Machine-learning estimates, not calculations

Within estimated r2SCAN+rVV10, a film of Ti6O (0001) on YF3 (010) (remark: this method failed a lab check: work of separation) is found to have a separation work of 1.05 J/m2.

Within estimated r2SCAN+rVV10, a film of Co2B (101) on Zr2Si (101) is found to have a separation work of 4.01 J/m2.

Fe (110) on a valentinite-structured Sb2O3 (100) substrate was studied in estimated r2SCAN+rVV10 (remark: this method failed a lab check: a work of adhesion's change between two substrates), where its ideal work of separation (W_sep) equals 0.98 J/m2.

Within estimated r2SCAN+rVV10, Fm-3m HgPo(110) on R-3c LaCuO3(11-20) is found to have a separation work of 1.3 J/m2.

Within estimated r2SCAN+rVV10, a film of MoC (10-10) on MgSiAs2 (100) (remark: this method failed a lab check: work of separation) is found to have a separation work of 2.04 J/m2.

a film of CoPt (001) on BaSnO3 (100) was studied in estimated r2SCAN+rVV10 (remark: this method failed a lab check: work of separation), where its separation work equals 2.1 J/m2.

a film of Sm2O2S (0001) on Al4C3 (0001) was studied in estimated r2SCAN+rVV10, where its separation work equals 1 J/m2.

Within estimated r2SCAN+rVV10, a film of Ni (110) on CuInSe2 (110) (remark: this method failed a lab check: work of separation) is found to have a separation work of 2.25 J/m2.

P6222 NbGe2(0001) on R-3m Sb(0001) was studied in estimated r2SCAN+rVV10, where its separation work equals 1.15 J/m2.

Within estimated r2SCAN+rVV10, P-6m2 NbN(10-12) on Fd-3m MgRh2O4(100) (remark: this method failed a lab check: work of separation) is found to have a separation work of 5.4 J/m2.

Within estimated r2SCAN+rVV10, a film of NaLuS2 (0001) on GdNbO4 (22-1) is found to have a separation work of 0.6 J/m2.

F-43m LuNiSb(110) on P212121 Ag2SiO3(011) was studied in estimated r2SCAN+rVV10, where its separation work equals 2.4 J/m2.

a film of PdGa (110) on TiN (100) was studied in estimated r2SCAN+rVV10, where its separation work equals 1.59 J/m2.

a film of NaYS2 (10-14) on BaSrTi2O6 (110) [perovskite (100)] was studied in estimated r2SCAN+rVV10, where its separation work equals 1.77 J/m2.

a film of Ru (10-11) on As2Te3 (001) was studied in estimated r2SCAN+rVV10 (remark: this method failed a lab check: work of separation), where its separation work equals 2.79 J/m2.

Within estimated r2SCAN+rVV10, Pm-3n V3Sb(100) on R-3c GaF3(10-14) (remark: this method failed a lab check: work of separation) is found to have a separation work of 1.87 J/m2.